Machine-learning estimates, not calculations

formula & space group & system & method & result \\
\hline
HfO2 & - & N_O-V_O pair, q = 0, polar orthorhombic & ML-estimated r2SCAN & long-range migration barrier 2.26 eV \\
wurtzite AlN & - & Lu-on-Al substitution directly beside an extra Cl atom between lattice sites & ML-HSE06 & pair binding energy at total charge +1 0.44 eV \\
SiC & F-43m & interstitial As diffusion, 3C, charge +2 & ML-r2SCAN & migration energy 2.54 eV \\